Please note that all values here are machine-learned estimates of the indicated method's results, not actual calculations or measurements. Some random noise has been added.

Within ML-predicted HSE06, the binding energy for neutral defects (positive if bound) for Pd on W's site next to vanadium on W's site in 2H-WSe2 (P63/mmc) comes to 0.47 eV.
Entry for 1L molybdenum ditelluride containing one fluorine atom adsorbed on the sheet and tin substituting for Te as nearest neighbours: ML-predicted HSE06 defect binding energy (pair and separate parts all uncharged, positive means bound) = about 2.75 eV.
Entry for a pair made of a missing Sn atom and O-site Si (V_Sn–Si_O) in α-tin(II) oxide: ML-predicted HSE06 association energy (energy released on pairing) for neutral pair from neutral constituents = 2.0 eV.
Evaluating the binding energy (positive if they attract) (between neutral defects) for a Mo–Na defect pair (Mo_Zr–Na_i) in baddeleyite (zirconia) with ML-predicted HSE06 gives 3.83 eV.
In the ML-predicted HSE06 description of Bi on Ga's site next to interstitial Ni in zinc-blende GaAs (F-43m), the binding energy for neutral pair from neutral constituents (positive means attraction) is 0.6 eV.
If ML-predicted HSE06 is used for Cu on Ga's site next to interstitial Mn in wurtzite GaN (P63mc), the resulting pairing energy (isolated defects minus complex) for neutral pair from neutral constituents is 4.6 eV.
The neutral binding energy (referenced to the two isolated neutral defects, positive if pairing is favoured) that ML-predicted HSE06 assigns to one lithium atom in place of a host Mo atom immediately neighbouring one nitrogen atom in place of a host Se atom in 1L molybdenum diselenide is about 0.8 eV.
We report the ML-predicted HSE06 pairing energy for neutral pair from neutral constituents (positive means attraction) for Bi on O's site next to C on O's site in ceria (CeO2) (Fm-3m) as 1.2 eV.
The table lists the ML-predicted HSE06 association energy for neutral defects (positive means attraction) for Pd on Cd's site next to interstitial Ag in zinc-blende CdTe (F-43m) as 1.04 eV.
The ML-predicted HSE06 result for the E_b (neutral pair from neutral constituents, energy cost of separating the pair) of the Co–W complex (CoIn–WIn) in bixbyite In2O3 is -0.1 eV.
Estimated binding energy Eb (isolated defects minus complex) for neutral pair from neutral constituents for an As–Al defect pair (As_N–Al_i) in β-silicon nitride (ML-predicted HSE06): about 1.5 eV.
The value we adopt for the ML-predicted HSE06 binding energy (positive if they attract) (between neutral defects) of the complex formed by a Bi atom occupying an O lattice site and a Pd atom occupying a Hf lattice site in ferroelectric orthorhombic HfO2 is 4.98 eV.
What does ML-predicted HSE06 give for the association energy for neutral pair from neutral constituents (energy cost of separating the pair) of Si replacing O paired with H replacing O in HfO2 (hafnium(IV) oxide) (Pca2_1, No. 29)? -1.4 eV.
